Learned estimates of DFT results for real and hypothetical materials.

ML-r2SCAN+rVV10 with HSE06 band edges run on Cu(110)/1L MoSe2 junction (remark: this method failed a lab check) finished: Ec − EF at the interface = 0.59 eV
ML-r²SCAN run on Hf2TcIn in Fm-3m finished: predicted band gap Eg = 0.00 eV
ML-r²SCAN run on cubic titanium gold hydride Ti3AuH3(211) surface in Pm-3n finished: γ_surf = 1.86 J/m²
ML-r2SCAN+U run on monoclinic cobalt neptunium fluoride CoNpF6(31-2) surface in C2/m, from the bulk band edges finished: E_vac − E_VBM = 6.97 eV
ML-HSE06 run on orthorhombic silver aluminum tin sulfide AgAlSnS4 in Imma, V_Ag center (remark: further charges may be stable) finished: (0/−) thermodynamic transition level above the valence band edge = 0.14 eV
ML-r2SCAN+rVV10 with HSE06 band edges run on Co2Si(100)/CdO(100) interface (remark: this method failed a lab check) finished: Ec − EF at the interface = -0.99 eV
ML-r2SCAN+rVV10 run on monoclinic Ag4As6P6Pb(100) surface in C2 finished: E_vac − E_VBM = 4.67 eV
ML-r²SCAN run on orthorhombic Mn3Ti4Pd2In2Sn(001) surface in Pmmn finished: electron work function = 4.38 eV